Predictions of a model fitted to DFT (not simulated directly).

Pb₆Bi₆Sn₂Ga₈Ca (P3̄m1) was studied in ML-r²SCAN+rVV10, where its interconnect figure of merit ρλ equals 29 ×10⁻¹⁶ Ω m².
Ta₃S₅ (P1) was studied in ML-DFT (r2SCAN), where its elastic constant C12 equals 51 GPa.